Approximate values: calculated results with some random noise added.

Note that the approximate HSE06 with spin–orbit coupling shift of the electron barrier for Ga for Si in plane 2 (site 1, with 3 Ge and 1 Si as neighbours) at a contact of amorphous Ti0.50(Si,Ge)0.50 on Si0.5Ge0.5, sample 4 is about 0.10 eV.
Note on a film of SrGa$_4$(112) on monoclinic Al$_2$O$_3$(100) (remark: this method failed a lab check: work of separation): work of separation with approximate r2SCAN+rVV10 is 0.66 J/m².
The valence offset (film less substrate) for the Sb$_2$Se$_3$(100)/cubic CdS(110) heterojunction, according to approximate r2SCAN+rVV10 with HSE06 band edges, is 0.6 eV.
Here the segregation energy (from the interior of GaAs) for interstitial Li at the GaAs/Ge(001) interface (sheet concentration of 1.55×10¹⁴ atoms/cm²) is given by approximate HSE06 as -0.3 eV.
In the case of Bi migration by the vacancy mechanism in C (Fd-3m, diamond-cubic, on C's site, paired with a vacancy of C, charge -1) (remark: r2SCAN's barrier changed by -0.99 eV from the smaller supercell to the larger, so it may not be converged in the cell's size), the top of the highest hop in which the guest moves from approximate r2SCAN is about 10.09 eV.
The approximate HSE06 value of the segregation energy (from the interior of In0.5Ga0.5As) for Te_As at the In$_{0.5}$Al$_{0.5}$As/In$_{0.5}$Ga$_{0.5}$As(001) interface (sheet concentration of 1.44×10¹⁴ atoms/cm²) is 0.1 eV.
Within the approximate PBE0 approximation, the transition level above valence band (0/-2) for the complex formed by a lanthanum-for-hafnium substitution and a scandium-for-hafnium substitution (La$_{Hf}$–Sc$_{Hf}$) in HfO$_4$Zr (Pc, compositionally ordered alloy) (remark: the host may rearrange around La_Hf–Sc_Hf(0)) takes the value 1.70 eV.
For a system consisting of the 2D heterostructure WTe$_2$/WS$_2$ (remark: this method failed a lab check: barrier for holes), the approximate r2SCAN+rVV10 with HSE06 band edges hole barrier from the lower sheet into the upper is about -1.4 eV.
Approximate HSE06 | the complex formed by a substitutional gallium dopant and a substitutional nitrogen dopant (Ga$_{Ge}$–N$_{Ge}$) in Ge | binding energy (positive if they attract) (between neutral defects) | about 1.3 eV
System: the complex formed by a phosphorus-for-silicon substitution and a vacancy on the zirconium sublattice (P$_{Si}$–V$_{Zr}$) in zircon-type O$_4$SiZr (remark: P_Si–v_Zr can rearrange into a lower defect); functional: approximate HSE06; metastable transition level below conduction band (0/-1): about 5.23 eV.
With the approximate r2SCAN functional, the unrelaxed work of separation for the crystalline Cu/amorphous HfO$_2$ interface (remark: a learned potential made the glass) works out to 0.5 J/m².
For the binding energy (positive if they attract) (Fermi level at the conduction band's bottom) for F on O's site next to Mo on In's site in bixbyite In2O3 (Ia-3), the approximate HSE06 value is -0.60 eV.
The short answer is that the approximate r2SCAN upper bound on the migration barrier (within the (1 0 0) plane) for diffusion of interstitial hydrogen in orthorhombic N$_2$OSi$_2$ (charge state +1) is 1.22 eV.
The approximate HSE06 value of the transition level below conduction band (-2/-3) for the complex formed by a carbon-for-arsenic substitution and a gallium antisite on the arsenic site (C$_{As}$–Ga$_{As}$) in AsGa is -0.56 eV.
